Surrogate-model predictions

ML-predicted hybrid DFT (HSE06) gives Ta on Hf's site next to Ti on Hf's site in HfO2 (Pca21) (remark: shallow levels aren't counted) an E(-2/-3) - E_VBM of 5.43 eV.

ML-hybrid DFT (HSE06) predicts that the Li_i-C_O associate in α-quartz O2Si (remark: shallow levels aren't counted) has an E(0/-1) - E_VBM of 4.35 eV.